Estimates for ideal, clean interfaces

orthorhombic GeS(100) with a hexagonal Ta5N6(0001) overlayer by ML-predicted r2SCAN+rVV10 (remark: this method failed a lab check: work of separation) => work of separation 2.07 J/m2
rhombohedral NiTiO3(0001) with a cubic AuZn(111) overlayer by ML-predicted r2SCAN+rVV10 (remark: this method failed a lab check: work of separation) => work of separation 1.55 J/m2